{"compound": "Ni₃S₂ (10-11)/LiI (100) junction", "method": "ML-r2SCAN+rVV10", "remark": "this method failed a lab check", "work of separation [J/m²]": 0.44}
{"compound": "NbSn₂/CdSe (10-10) interface", "method": "ML-r2SCAN meta-GGA", "interface energy [J/m²]": 0.66}
{"compound": "Zn (0001) in contact with ZrC (001) (rock salt structure)", "method": "ML-r2SCAN+rVV10", "remark": "this method failed a lab check", "work of separation [J/m²]": 1.71}
{"compound": "BaO₂ (001)/K₂O (111)", "method": "ML-r2SCAN+rVV10 with HSE06 band edges", "valence offset (film less substrate) [eV]": -2.20}
{"compound": "amorphous Zn66Ca29P5 oxide", "method": "ML-r2SCAN+rVV10", "remark": "a learned potential made the glass", "density [g/cm³]": 4.54}
{"compound": "Rh₂Pd₅Au₆Hg₂Cd₁₂", "space_group": "Cmmm, orthorhombic", "method": "ML-r2SCAN, from the Fermi surface", "mean plasma frequency [eV]": 5.50}
{"compound": "Pt alloyed with Li (T = 500 K)", "method": "ML-r2SCAN meta-GGA", "free energy of segregation to grain boundaries [eV]": 0.00}
{"compound": "NiNb₂O₆", "space_group": "C222₁, orthorhombic", "system": "O vacancy diffusion, ion charge: -2, path: the easiest", "method": "ML-HSE06 on a learned potential's paths", "migration barrier [eV]": 0.93}
{"compound": "InGeSiAs", "space_group": "I2₁2₁2₁, orthorhombic", "method": "ML-r2SCAN+rVV10", "mean electron effective mass [electron masses]": 0.067}
{"compound": "glassy Ta₂₄.₃Y₇.₁Ca₆O₃₃.₂N₂₉.₄", "method": "ML-r2SCAN+rVV10", "remark": "a learned potential made the glass", "formation energy [eV/atom]": -2.39}
{"compound": "amorphous Al53Si31Ta16 oxide", "method": "ML-r2SCAN meta-GGA", "remark": "a learned potential made the glass", "formation energy [eV/atom]": -3.01}
{"compound": "Mg₃Se₂S", "space_group": "Cc, monoclinic", "system": "Mg-site vanadium", "method": "ML-r2SCAN+rVV10 with HSE06 band edges", "remark": "further charges may be stable", "transition level above valence band (0/-1) [eV]": 3.92}
{"compound": "OsO₂/GaN (10-10) interface", "method": "ML-r2SCAN with HSE06 band edges", "remark": "this method failed a lab check", "electron barrier [eV]": 1.31}
{"compound": "Bi₂AlO₅", "space_group": "P2₁, monoclinic", "method": "ML-r2SCAN+rVV10", "hole mass [m_e]": 3.8}
{"compound": "Ba₄Si₄O₁₁", "space_group": "P2₁, monoclinic", "method": "ML-r2SCAN meta-GGA", "static dielectric constant": 10.3}
{"compound": "ScW2Fe2As4", "space_group": "P-3m1", "system": "(01-12) surface", "method": "ML-r2SCAN meta-GGA", "surface energy [J/m²]": 1.04}
{"compound": "SrAu₂SnF₄", "space_group": "I222, orthorhombic", "system": "missing Au atom, in the growth environment that most promotes this defect", "method": "ML-r2SCAN+rVV10 with HSE06 band edges", "remark": "further charges may be stable", "formation energy with Fermi level in mid gap [eV]": 0.23}
{"compound": "glassy germanium-antimony-tellurium-selenium (11 at.% Ge, 15 at.% Sb, 35 at.% Te and 39 at.% Se)", "method": "ML-r2SCAN+rVV10", "remark": "a learned potential made the glass", "density [g/cm³]": 5.13}
{"compound": "CuPd(110) on Zr-ended CaZrO3(010) (orthorhombic perovskite structure)", "method": "ML-r2SCAN+rVV10 with HSE06 band edges", "electron barrier [eV]": 2.66}
{"compound": "SrMgC₈O₈", "space_group": "P3₁21, trigonal", "method": "ML-r2SCAN meta-GGA", "hole mass [m_e]": 6.0}
{"compound": "Sc11Al2B4N4", "space_group": "Pmm2", "method": "ML-r2SCAN meta-GGA", "bulk modulus [GPa]": 125}
{"compound": "KHoS₂", "space_group": "R-3m, rhombohedral", "method": "ML-r2SCAN meta-GGA", "formation energy [eV per atom]": -2.21}
{"compound": "glassy Sr₁₈.₅Si₁₂.₈La₉.₉O₅₈.₈", "method": "ML-HSE06 hybrid DFT", "remark": "a learned potential made the glass", "estimated gap with tail states [eV]": 5.05}
{"compound": "SrSeO3", "space_group": "P42/nmc", "method": "ML-HSE06, on the structure from r2SCAN+rVV10", "electronic permittivity in HSE06": 3.18}
{"compound": "Al₃Sc (111) in contact with TaB (101) (CrB structure)", "method": "ML-r2SCAN+rVV10", "remark": "this method failed a lab check", "work of separation [J/m²]": 3.34}
{"compound": "LaHfN₂(10-11) surface", "space_group": "R-3m, rhombohedral", "method": "ML-r2SCAN meta-GGA", "work function [eV]": 2.37}
{"compound": "glassy Si₃₀.₉Li₂.₈Ti₁O₆₅.₃", "method": "ML-r2SCAN meta-GGA", "remark": "a learned potential made the glass", "static dielectric constant": 4.26}
{"compound": "IrPt on top of ZrO₂", "method": "ML-r2SCAN meta-GGA", "remark": "a learned potential made the glass", "unrelaxed work of separation [J/m²]": 1.64}
{"compound": "Ba6LuAc(BO3)6", "space_group": "R-3", "system": "temperature: 300", "method": "ML-r2SCAN meta-GGA", "mean lattice thermal conductivity with one isotope of each element at 300 K by the Boltzmann equation in r2SCAN [W/(m K)]": 1.10}
{"compound": "CdSb₈Pb₃Se₄O₁₂", "space_group": "C2/m, monoclinic", "method": "ML-r2SCAN+rVV10", "remark": "without LO-TO splitting", "highest zone-center phonon frequency [cm⁻¹]": 682}
{"compound": "SrPt2Ge2", "space_group": "I4/mmm", "method": "ML-r2SCAN meta-GGA", "bulk modulus [GPa]": 99}
{"compound": "InCl₂F", "space_group": "Pm, monoclinic", "method": "ML-r2SCAN+rVV10", "mean electron effective mass [electron masses]": 0.47}